A fitted model's guesses for possibly hypothetical materials

1. SnSbBSe4 in P21, (100) surface, from the bulk band edges: ML-r²SCAN+rVV10 ionization energy 5.31 eV
2. BaCu<sub>2</sub>Se<sub>2</sub> in P-3m1, #164, (0001) facet, from the bulk band edges: ML-HSE06 ionization energy 5.01 eV